Learned estimates of DFT results for possibly hypothetical materials (not calculations).

formula	symmetry	functional	static dielectric constant
Ba3SrLu8F32	P1	ML-PBE0	10.2
Sr4O3F2	C2/m	ML-r²SCAN	9.7
Ga2MgSiSe2S2	C2	ML-r²SCANh	8.7
Ba2Sn3O8	P21/m	ML-r²SCAN and HSE06	10.1
Mn(OH)F	P-3m1	ML-r²SCAN+U and HSE06	6.7
Rb2ZrO3 (rubidium zirconate)	Pnma	ML-r²SCAN	10.2
CaY2Te4	Cmcm	ML-r²SCAN and r²SCAN+rVV10	18.8
Mg2CaTeO6	R-3	ML-HSE	9.8
Tm2Te4SO14	P212121	ML-r²SCAN	12.9
Cs2NaAlSb2	Ibam	ML-r²SCAN and r²SCAN+rVV10	10.3
thortveitite-type manganese pyroarsenate	-	ML-r²SCAN+U and HSE06	11.3
KLiBr3	P-3	ML-r²SCAN and r²SCAN+rVV10	9.9
La4TcMoO10	Pnma	ML-r²SCANh	23.5
TlNbS5	Pbcn	ML-r²SCANh	14.6
YSiAs2S2	P21/c	ML-r²SCAN	13.1
Ca4Al3CrNpBO14	P1	ML-r²SCAN+U and HSE06	15.8
PrAsO4 (praseodymium arsenate)	I41/amd	ML-r²SCANh	9.1
Mo3Se4S2	P-6m2	ML-r²SCAN and r²SCAN+rVV10	12.3
Ba2Si5SnPb2S12	Pm	ML-r²SCAN and r²SCAN+rVV10	16.3
TlCuW2O8	P-1	ML-r²SCAN	17.9
Ga5O7	Cm	ML-PBEsol+U	14.6
NaCuUS3	Cmcm	ML-r²SCAN and r²SCAN+rVV10	14.1
BaLaAgSe3	Cmcm	ML-r²SCANh	14.7
RhFeO3	P21/m	ML-r²SCAN+U and HSE06	12.9
SrMo2O6	C2	ML-r²SCAN+U	16.7
K3As2Te4	P21/c	ML-r²SCAN and r²SCAN+rVV10	9.4
Sr3AcP3	R3c	ML-r²SCAN+rVV10	21.9
SrCu2S4	I41/a	ML-r²SCANh	11.7
Ba3Se2S	Immm	ML-r²SCAN and r²SCAN+rVV10	12.4
Eu3WC2N4F4	C2/m	ML-r²SCAN	11.4
MnPoO3	Ibca	ML-r²SCAN+U and HSE06	23.4
Lu2Mn2O5	Pnnm	ML-r²SCAN+U, with HSE06's ε∞	13.6